# Predictions of a model fitted to DFT (not simulated directly)

When Sr2CuAuGa4 (Amm2) is calculated with ML-r2SCAN, the imaginary dielectric function ε$_2$ (interband only) at 1.25 eV is 21.7.
When Hf$_6$C$_4$P (Cmcm, no. 63) is calculated with ML-r2SCAN, the imaginary dielectric function ε$_2$ (interband only) at 1.25 eV is 23.3.
We ran ML-r2SCAN on Zr$_4$Sc$_5$Ge$_6$Pt$_5$ (Immm, no. 71) and found that its imaginary dielectric function ε$_2$ (interband only) at 1.25 eV is 20.9.
We ran ML-r2SCAN+rVV10 on SrTi$_3$Bi$_4$ (Fmmm, no. 69) and found that its imaginary dielectric function ε$_2$ (interband only) at 1.25 eV is 25.6.